Estimates for ideal, clean interfaces

[ML-predicted r2SCAN+rVV10] Fm-3m LaSe(100)/Pm-3m CoAl(100) interface: work of separation per unit area = 3.1 J m-2
[ML-predicted r2SCAN+rVV10] Ag(001)/wolframite-type ZnWO4(010) interface (remark: this method failed a lab check: a work of adhesion's change between two substrates): interface separation energy = 0.7 J m-2
[ML-predicted r2SCAN+rVV10] Fd-3m Si(100)/P6_3/mmc CuScO2(11-20) interface: work of separation per unit area = 1.5 J m-2
[ML-predicted r2SCAN+rVV10] Fd-3m LuRh2(111)/Pm-3m TbHg(111) interface: work of separation per unit area = 3.9 J m-2
[ML-predicted r2SCAN+rVV10] Fm-3m LuS(100)/P6/mmm LaCu2(10-11) interface: work of separation per unit area = 1.3 J m-2
[ML-predicted r2SCAN+rVV10] Fm-3m Ac(100)/R-3c Al2O3(0001) interface (remark: this method failed a lab check: work of separation): work of separation per unit area = 2 J m-2
[ML-predicted r2SCAN+rVV10] Fm-3m Pd(100)/Pm-3n Nb3Pt(100) interface: work of separation per unit area = 4.7 J m-2
[ML-predicted r2SCAN+rVV10] Fm-3m PaN(100)/P4/nmm CaHCl(001) interface (remark: this method failed a lab check: work of separation): work of separation per unit area = 0.6 J m-2
[ML-predicted r2SCAN+rVV10] F-43m BN(110) on Pa-3 MgSe2(110): work of separation per unit area = 0.7 J m-2
[ML-predicted r2SCAN+rVV10] I4/mcm Pt3Ge(211)/C2/m Sc2Si2O7(110) interface (remark: this method failed a lab check: work of separation): work of separation per unit area = 0.8 J m-2
[ML-predicted r2SCAN+rVV10] Immm CsS(011) on I-42d CuGaS2(101): work of separation per unit area = 0.7 J m-2
[ML-predicted r2SCAN+rVV10] P-62m Pd2Si(10-10)/F-43m NiMnSb(111) interface: work of separation per unit area = 3.4 J m-2